Estimated by a model fitted to DFT

When R32 Ni3Se2(10-11) on Fm-3m Al(100) is calculated with ML-r²SCAN+rVV10, the work of separation is 1.56 J m⁻².